compound & space group & method & elastic constant C33 [GPa] \\
\hline
LaPd2NiP & P4/nmm, no. 129 & ML-r²SCAN & 198 \\